Properties predicted by machine learning (not first-principles results):

We ran ML-HSE06 on a learned potential's paths on Zn migration by the interstitial mechanism in ZnPdO3 (R-3) (charge: 2, path: the easiest) and found that its migration barrier is 1.1 eV.

When the amorphous SiO2–Ru3Zr interface is calculated with ML-r²SCAN (remark: a learned potential made the glass; this method failed a lab check), the effective work function is 4.1 eV.

When K2H2Po (C2/c) is calculated with ML-r²SCAN+rVV10, the estimated band gap is 3.3 eV.

When amorphous Al70La30 oxide is calculated with an ML model of a learned potential, the density is 4.2 g/cm³.